Surrogate-model predictions

With ML-HSE06 hybrid DFT, we obtain for the Al-Cl pair (Al_{C}–Cl_{C}) in 3C-SiC in F-43m, no. 216 (remark: shallow levels aren't counted) a (2+/+) defect level above the top of the valence band of 1.79 eV.
Calculations on Fe on Al's site next to La on Al's site in alpha-Al2O3 in R-3c with ML-estimated HSE06 hybrid DFT (remark: shallow levels aren't counted) yield a (2+/+) defect level above the top of the valence band of 0.59 eV.
Calculations on N on O's site next to interstitial Fe in HfO2 in Pca21 with ML-predicted HSE06 hybrid DFT (remark: shallow levels aren't counted) yield a (0/−) defect level above the top of the valence band of 3.94 eV.
Calculations on the P-Se pair (P_{Ga}–Se_{N}) in GaN with estimated HSE06 hybrid DFT (remark: shallow levels aren't counted) yield a (3+/+) defect level above the top of the valence band of 1.96 eV.